Output of a DFT surrogate for materials that may not exist (not first-principles results):

Formula & Symmetry & Theory & Elastic stiffness constant C44 [GPa] \\
\hline
orthorhombic silver nickel silicide (Ag2Ni5Si4) & Fmmm & ML-r2SCAN & 52 \\
tetragonal La10Co3Cu12N2O25 & P4/nbm & ML-r2SCAN & 29 \\
V3Te8Mo4SeO10 & P1 & ML-r²SCAN+U & 15 \\
orthorhombic yttrium iron zinc oxide (Y2FeZnO7) & Imma & ML-r²SCAN+U & 75 \\
Mg4Ag2Al5 & P2/m & ML-r2SCAN & 33 \\
tetragonal intermetallic LaPtAl & P4/nmm & ML-r2SCAN & 25 \\
C3Sb2O2 & P-4n2 & ML-r2SCAN & 9 \\
orthorhombic hafnium manganese antimonide (Hf3MnSb7) & Cmcm & ML-r2SCAN & 42 \\
tetragonal intermetallic Zr3Ir4In & P4/mmm & ML-r2SCAN & 81 \\
orthorhombic Y12In3Cu6Pd2Pt10 & Pmm2 & ML-r2SCAN & 38 \\
cubic Al3PI3 & I4_132 & ML-r²SCAN+rVV10 & 10 \\
rhombohedral intermetallic FeHfNi6 & R-3m & ML-r2SCAN & 72 \\
monoclinic Tb4Y6P5Se5 & Cm & ML-r2SCAN & 72 \\
monoclinic cobalt beryllium silicide (Co6BeSi12) & Cm & ML-r2SCAN & 97 \\
orthorhombic Ti2NbCu5IrPb & Amm2 & ML-r2SCAN & 45 \\
Ga3BiTeO7 & P21/m & ML-r2SCAN & 40 \\